Rough figures, taken from calculations and perturbed at random

Calculations on Zn$_{\mathrm{Al}}$-Ge$_{\mathrm{Al}}$ in α-alumina with approximate HSE06 yield a complex binding energy for p-type limit, E$_{F}$ = E$_{v}$ (isolated defects minus complex) of -0.29 eV.
With approximate HSE06, we obtain for Sr$_{\mathrm{Hf}}$-Mg$_{\mathrm{Hf}}$ in ordered Hf$_{0.5}$Zr$_{0.5}$O$_{2}$ [Pc] (an ordered alloy) (remark: the host may rearrange around Mg_Hf(0)) a complex binding energy for neutral pair from neutral constituents (isolated defects minus complex) of 2.1 eV.
With approximate HSE06, we obtain for C on O's site next to Ta on Hf's site in monoclinic HfO2 [P21/c] a complex binding energy for C$_{\mathrm{O}}^{+}$ + Ta$_{\mathrm{Hf}}^{+}$ -> (C$_{\mathrm{O}}$-Ta$_{\mathrm{Hf}}$)$^{2+}$ (isolated defects minus complex) of 0.66 eV.
With approximate HSE06, we obtain for V$_{\mathrm{Sc}}$-V$_{\mathrm{O}}$ in C-type scandium oxide a complex binding energy for V$_{\mathrm{O}}^{+}$ + V$_{\mathrm{Sc}}^{3-}$ -> (V$_{\mathrm{O}}$-V$_{\mathrm{Sc}}$)$^{2-}$ (isolated defects minus complex) of 0.87 eV.